These calculated values have been blurred a little, so none is exact

{"formula": "o-HfO2", "sg": "Pca21", "case": "C on O's site next to Ti on Hf's site", "xc": "approximate HSE06", "binding energy associated with C_O(-2) + Ti_Hf(-1) → C_O–Ti_Hf(-3) [eV]": -0.19}